compound & symmetry & case & method & remark & result \\
\hline
amorphous S56Si44 oxynitride with 28% N & - & - & an ML model of a learned potential & - & density 2.9 g/cm³ \\
YGa$_{0.25}$Lu$_{0.75}$O$_{3}$/KTaO$_{3}$, (001) orientation, at the in-plane lattice constant of K$_{0.5}$Ag$_{0.5}$NbO$_{3}$ & - & - & an ML model of a dielectric-dependent hybrid+SOC & this method failed a lab check & hole barrier from the first layer into the second 0.4 eV \\
PtN2S2 & C2/m & Si on N's site & ML-r²SCAN+rVV10 with HSE06 band edges & further charges may be stable & transition level above valence band (0/-1) 2.2 eV \\
SrVO3 on diamond(111) & - & - & ML-r²SCAN & - & interface energy 2.4 J/m² \\
Si$_{3}$Pt$_{10}$Rh$_{3}$ & P4/mmm & - & ML-r²SCAN & - & plasma frequency 4.1 eV \\
LaYO3 & Imma & (101) surface & ML-r²SCAN & - & ionization potential 5.0 eV \\
Zr2Al & P63/mmc & neutral Zr vacancy, Zr-rich & ML-r²SCAN & - & defect formation energy 2.2 eV \\
InAs/AlAs0.625Sb0.375 on InP(001) & - & - & ML-HSE06+SOC & this method failed a lab check & electron barrier from the first layer into the second 1.0 eV \\
Nb2Ga7Pd2Rh5 & P-3m1 & (10-10) surface & ML-r²SCAN & - & work function 4.6 eV \\
bilayer SbFeSe3 & - & - & ML-r²SCAN+rVV10 & this method failed a lab check & work of separation 0.32 J/m² \\
bct In & - & dilute As dopant & ML-r²SCAN & - & heat of solution from its element 0.4 eV \\
Y$_{7}$TiTe$_{16}$O$_{44}$ & C222$_{1}$ & - & ML-r²SCAN & - & electronic permittivity 4.6 \\
CrPt on amorphous Al2O3 & - & - & ML-r²SCAN & a learned potential made the glass; this method failed a lab check & effective work function 4.7 eV \\
GeZnSb$_{2}$ & Ima2 & - & ML-r²SCAN+rVV10 & - & bulk modulus 53 GPa \\
LiGdS$_{2}$ (lithium gadolinium sulfide) & R$\bar{3}$m & - & ML-r²SCAN+rVV10 & - & shear modulus 31 GPa \\
RbNaLi$_{2}$Ru$_{2}$Cl$_{12}$ & P$\bar{3}$1c & - & ML-r²SCAN & - & shear modulus 7 GPa \\